Learned estimates of DFT results for real and hypothetical materials.

When monolayer SnS2 on Cd(10-10) is calculated with ML-r2SCAN+rVV10, the unrelaxed work of adhesion is 0.50 J/m2. When the Cd(0001)/monolayer SnS contact is calculated with ML-r2SCAN+rVV10, the unrelaxed work of adhesion is 0.52 J/m2. When the TaS₂/monolayer BiOBr contact is calculated with ML-r2SCAN+rVV10, the unrelaxed work of adhesion is 0.23 J/m2. When the Td-WTe₂/monolayer MoS₂ contact is calculated with ML-r2SCAN+rVV10, the unrelaxed work of adhesion is 0.27 J/m2. We ran ML-r2SCAN+rVV10 on the 1T-TaS₂/monolayer GeS contact and found that its unrelaxed work of adhesion is 0.33 J/m2. When the NiSi₂(110)/monolayer GaTe contact is calculated with ML-r2SCAN+rVV10, the unrelaxed work of adhesion is 0.34 J/m2. We ran ML-r2SCAN+rVV10 on monolayer PtSe2 on Os(10-10) and found that its unrelaxed work of adhesion is 2.44 J/m2. When monolayer SnS2 on Zn(10-10) is calculated with ML-r2SCAN+rVV10, the unrelaxed work of adhesion is 0.54 J/m2. We ran ML-r2SCAN+rVV10 on monolayer Bi2Se3 on Rh(100) and found that its unrelaxed work of adhesion is 3.67 J/m2. We ran ML-r2SCAN+rVV10 on the Zn(0001)/monolayer ZrS₃ contact and found that its unrelaxed work of adhesion is 0.42 J/m2. We ran ML-r2SCAN+rVV10 on the NiSi₂(110)/monolayer HfSe₂ contact and found that its unrelaxed work of adhesion is 0.36 J/m2. We ran ML-r2SCAN+rVV10 on the Pd(100)/monolayer ZrNCl contact and found that its unrelaxed work of adhesion is 0.57 J/m2. We ran ML-r2SCAN+rVV10 on the NbN(100)/monolayer BiOI contact and found that its unrelaxed work of adhesion is 0.69 J/m2. We ran ML-r2SCAN+rVV10 on monolayer PdS2 on Co(10-10) and found that its unrelaxed work of adhesion is 2.86 J/m2. When the As(0001)/monolayer MoS₂ contact is calculated with ML-r2SCAN+rVV10, the unrelaxed work of adhesion is 0.28 J/m2. We ran ML-r2SCAN+rVV10 on the Rh(100)/monolayer PdS₂ contact and found that its unrelaxed work of adhesion is 2.53 J/m2. When the Sb(0001)/monolayer BiOCl contact is calculated with ML-r2SCAN+rVV10, the unrelaxed work of adhesion is 0.24 J/m2. We ran ML-r2SCAN+rVV10 on monolayer WS2 on Fe(110) and found that its unrelaxed work of adhesion is 1.38 J/m2. When the Cu(111)/monolayer PdSe₂ contact is calculated with ML-r2SCAN+rVV10, the unrelaxed work of adhesion is 1.87 J/m2. We ran ML-r2SCAN+rVV10 on monolayer ZrS2 on Cu(111) and found that its unrelaxed work of adhesion is 1.16 J/m2. We ran ML-r2SCAN+rVV10 on the NbSe₂/monolayer ZrNCl contact and found that its unrelaxed work of adhesion is 0.23 J/m2. We ran ML-r2SCAN+rVV10 on the NbSe₂/monolayer Bi₂Te₃ contact and found that its unrelaxed work of adhesion is 0.28 J/m2. We ran ML-r2SCAN+rVV10 on monolayer WSe2 on TaN(100) and found that its unrelaxed work of adhesion is 1.13 J/m2. When monolayer Bi2Te3 on In(101) is calculated with ML-r2SCAN+rVV10, the unrelaxed work of adhesion is 0.46 J/m2. When the Pd(111)/monolayer HfSe₂ contact is calculated with ML-r2SCAN+rVV10, the unrelaxed work of adhesion is 1.23 J/m2. When monolayer PtS2 on TiC(100) is calculated with ML-r2SCAN+rVV10, the unrelaxed work of adhesion is 0.69 J/m2. We ran ML-r2SCAN+rVV10 on the V(100)/monolayer ZrNCl contact and found that its unrelaxed work of adhesion is 1.45 J/m2. We ran ML-r2SCAN+rVV10 on monolayer HfS2 on Mo(111) and found that its unrelaxed work of adhesion is 2.15 J/m2. When the Au(110)/monolayer SnO contact is calculated with ML-r2SCAN+rVV10, the unrelaxed work of adhesion is 1.25 J/m2. We ran ML-r2SCAN+rVV10 on the TiTe₂/monolayer ZrNCl contact and found that its unrelaxed work of adhesion is 0.22 J/m2. We ran ML-r2SCAN+rVV10 on the TiN(100)/monolayer GaSe contact and found that its unrelaxed work of adhesion is 0.59 J/m2. We ran ML-r2SCAN+rVV10 on the NbC(100)/monolayer Sb₂Te₃ contact and found that its unrelaxed work of adhesion is 0.68 J/m2.